{"compound": "Mg15CoO16", "space_group": "P4/mmm", "method": "ML-r²SCAN+U", "phonon free energy F_ph(1000 K) [meV per atom]": -156}
{"compound": "Y2Pt2O7", "space_group": "Fd-3m", "method": "ML-r2SCAN", "phonon free energy F_ph(1000 K) [meV per atom]": -197}
{"compound": "AgCuF6", "space_group": "P-31c", "method": "ML-r2SCAN", "phonon free energy F_ph(1000 K) [meV per atom]": -268}
{"compound": "CsCoI3", "space_group": "C2/c", "method": "ML-r²SCAN+U+rVV10", "phonon free energy F_ph(1000 K) [meV per atom]": -609}